## rhombohedral AsO24P6V3 in R3
ML-DFT-r2SCAN results
transverse contraction ratio: 0.186

## rhombohedral NiSi12 in R-3m
ML-DFT-r2SCAN results
mean atomic volume: 19.0 A^3/atom